All results below come from a machine-learned surrogate that estimates what the named method would give; none is a calculation or measurement. Some random noise has been added.

In the case of Ir(001) on rock salt-type NaF(001) with 3.2e14 Cr atoms per square centimetre between them (remark: not checked against measurements), the work of adhesion (energy per area to part the interface into relaxed surfaces, leaving the impurity where the energy is lower) from surrogate r2SCAN is 1.0 J/m².
With the surrogate r2SCAN+rVV10 functional, the relaxed film-substrate work of separation for CaF2(110) (fluorite structure) covered first with a sheet density of 6.0e14 Mn atoms per cm² and then with TiN(001) (remark: this method failed a lab check: a work of adhesion's change between two substrates) works out to 1.0 J/m².
For In(101) on SrO(001) (rock salt structure) with F at a coverage of 1.08 ML where the two meet (remark: this method failed a lab check: a work of adhesion's change between two substrates), the surrogate r2SCAN+rVV10 relaxed work of adhesion is 1.6 J/m2.
The short answer is that the surrogate r2SCAN relaxed interfacial work of separation for Cr(110) on VC(001) (rock salt structure) with 2/3 ML of S between them (remark: not checked against measurements) is 0.2 J/m².
In the case of the Bi(0001)-on-rhombohedral oxyfluoride-type YOF(0001) interface carrying 9.8e14 atoms/cm² of F (remark: this method failed a lab check: a work of adhesion's change between two substrates), the film-substrate work of separation (including relaxation, with the impurity remaining on the surface where it is more stable) from surrogate r2SCAN+rVV10 is 0.25 J/m2.
In the case of Nb(110) on MgO(001) (rock salt structure) with an amount of Cl equivalent to 0.56 ML where the two meet (remark: not checked against measurements), the work of separation after relaxation from surrogate r2SCAN is about 0.2 J/m2.
For an interface holding S at a coverage of 0.25 ML between Al3Sc(111) and Ta2C(0001) (anti-CdI2 structure) (remark: not checked against measurements), we find the surrogate r2SCAN relaxed interfacial work of separation to be 1.48 J/m².
For the relaxed work of separation (cost per unit area of detaching the film, with the impurity on the more favourable face) of the Tl(0001)-on-ζ-Fe2N-type W2C(101) interface carrying 1.3e15 atoms/cm² of B (remark: not checked against measurements), surrogate r2SCAN yields 0.6 J/m².
For a film of Ag(111) on C49-type TiSi2(111) with a sheet density of 1.3e15 F atoms per cm² at the interface (remark: not checked against measurements), the surrogate r2SCAN interfacial work of separation (both surfaces relaxed, impurity retained by the one that binds it more strongly) is 0.5 J/m2.
Entry for a layer of Bi(0001) on a substrate of N-ended tungsten carbide-type TaN(10-12) with Zr at a coverage of 2.00 ML sandwiched between them (remark: not checked against measurements): surrogate r2SCAN work of adhesion (energy per area to part the interface into relaxed surfaces, leaving the impurity where the energy is lower) = 2.0 J/m2.
With exchange and correlation described by surrogate r2SCAN, the work of adhesion (energy per area to part the interface into relaxed surfaces, leaving the impurity where the energy is lower) for AlF3(01-12) (rhombohedral trifluoride structure) coated with TiN(001), with 4.2 atoms of Mn per square nanometre at the boundary (remark: not checked against measurements) is about 1.1 J/m².
We consider an overlayer of Rh(111) on Si3N4(0001) (α-silicon nitride structure) with 5.8e14 F atoms per square centimetre at the buried interface (remark: this method failed its lab check), for which the surrogate r2SCAN+rVV10 work of separation after relaxation is about 0.5 J/m2.
We report the surrogate r2SCAN work of separation (relaxed, with the impurity staying on whichever surface gives the lower energy) for the Ru(0001)-on-CdF2(111) (fluorite structure) interface carrying 6.9 Cr atoms per square nanometre (remark: not checked against measurements) as 1.6 J/m2.
Within the surrogate r2SCAN approximation, the relaxed work of separation (impurity left on the energetically preferred surface) for a layer of Ag(111) on a substrate of α-cristobalite-type SiO2(111) with 4.8e14 H atoms per square centimetre sandwiched between them (remark: not checked against measurements) takes the value 0.3 J/m2.
The work of separation that surrogate r2SCAN assigns to the Cd(0001)/SiC(110) (zinc blende structure) boundary decorated with S at 1.05 monolayer coverage (remark: not checked against measurements) is about 1.03 J/m2.
For the Bi(0001)-on-MnP-type NiSi(111) interface carrying 2.6 N atoms per square nanometre (remark: this method has passed no lab check, and failed one on pairs that react), we find the surrogate r2SCAN+rVV10 relaxed work of separation (impurity left on the energetically preferred surface) to be 0.80 J/m2.
For the interface between TiAl(101) and tetragonal zirconia-type HfO2(001) containing N at an areal density of 5.2 nm^-2 (remark: this method failed a lab check: a work of adhesion's change between two substrates), surrogate r2SCAN+rVV10 gives the impurity-modified work of separation as about 2.00 J/m2.
Note that the surrogate r2SCAN+rVV10 separation energy per unit area (after relaxation, impurity kept on the side that minimizes the energy) for RuAl(110) deposited over a sheet density of 2.8e14 Cl atoms per cm² on rock salt-type VC(110) (remark: this method has passed no lab check, and failed one on pairs that react) is about 2.05 J/m².
